Surrogate-model predictions

I4/mcm Ta2B(001) on P4/mmm FePt(001) by estimated r²SCAN+rVV10 -> work of separation per unit area 5.34 J/m^2
I4/mmm Bi2O2Se(112)/Pc Ag2ZnSiO4(010) interface by estimated r²SCAN+rVV10 -> work of separation per unit area 1.22 J/m^2
Pm-3m TiRu(110)/I4/mmm ZrAl3(101) interface by estimated r²SCAN+rVV10 -> work of separation per unit area 3.78 J/m^2
Fm-3m PbTe(100)/P213 FeSi(110) interface by estimated r²SCAN+rVV10 -> work of separation per unit area 1.1 J/m^2
Ba(110) coating on NaF(110) by estimated r²SCAN+rVV10 (remark: this method failed a lab check: a work of adhesion's change between two substrates) -> interface separation energy 0.54 J/m^2
P21/c As2Se3(010)/Fmmm Rb2P3(111) interface by estimated r²SCAN+rVV10 -> work of separation per unit area 0.46 J/m^2
F-43m ZnSe(110)/P41212 SiO2(100) interface by estimated r²SCAN+rVV10 -> work of separation per unit area 1.3 J/m^2
P4/mmm TiAlN2(001) [rock salt (100)]/Cmcm YGe(111) interface by estimated r²SCAN+rVV10 -> work of separation per unit area 1.78 J/m^2
Cmcm Pd3Te2(010) on C2/m CuAl(001) by estimated r²SCAN+rVV10 -> work of separation per unit area 2.52 J/m^2
P63/mmc Cr2AlC(10-10) on P63/mmc Co(0001) by estimated r²SCAN+rVV10 -> work of separation per unit area 2.72 J/m^2
P63mc GaN(10-10) on R-3c RhF3(01-12) by estimated r²SCAN+rVV10 -> work of separation per unit area 1.68 J/m^2
Fm-3m LaH2(111)/P4/nmm HfSiS(001) interface by estimated r²SCAN+rVV10 -> work of separation per unit area 1.23 J/m^2